{"compound": "monoclinic CaIn6Te10", "space_group": "C2, monoclinic", "method": "ML-r2SCAN meta-GGA", "r2SCAN high-frequency relative permittivity": 7.96}
{"compound": "tetragonal ErZnAsO", "space_group": "P4/nmm, tetragonal", "method": "ML-r2SCAN meta-GGA", "r2SCAN high-frequency relative permittivity": 8.9}
{"compound": "Ca2GeO4", "space_group": "Pnma", "method": "ML-HSE06 hybrid DFT", "ion-clamped dielectric constant": 2.87}
{"compound": "TmMoO4Cl", "space_group": "P21", "method": "ML-r2SCANh", "ion-clamped dielectric constant": 3.45}
{"compound": "orthorhombic lead aluminate (PbAl2O4)", "space_group": "Amm2, orthorhombic", "method": "ML-r2SCAN meta-GGA", "ion-clamped dielectric constant": 3.56}
{"compound": "Mg8V6Cd2NiO17", "space_group": "P4/mmm", "method": "ML-HSE06 hybrid DFT", "ion-clamped dielectric constant": 4.42}
{"compound": "rhombohedral RaCo2(AsO4)2", "space_group": "R-3, rhombohedral", "method": "ML-HSE06 hybrid DFT", "ion-clamped dielectric constant": 3.32}
{"compound": "triclinic TiAl9Sn6Ge2F60", "space_group": "P-1, triclinic", "method": "ML-HSE06 hybrid DFT", "ion-clamped dielectric constant": 2.14}
{"compound": "orthorhombic Ba2Co(SO3)2Cl2", "space_group": "Pnnm, orthorhombic", "method": "ML-HSE06 hybrid DFT", "ion-clamped dielectric constant": 3.04}
{"compound": "tetragonal sodium tellurate (Na2TeO4)", "space_group": "P4122, tetragonal", "method": "ML-HSE06 hybrid DFT", "ion-clamped dielectric constant": 2.76}
{"compound": "LiBe4Al4GaP8", "space_group": "Pnma", "method": "ML-r2SCAN meta-GGA", "r2SCAN high-frequency relative permittivity": 8.7}
{"compound": "tetragonal Ba8Sr4Yb3F30", "space_group": "I4/mcm, tetragonal", "method": "ML-PBEsol+U", "ion-clamped dielectric constant": 2.88}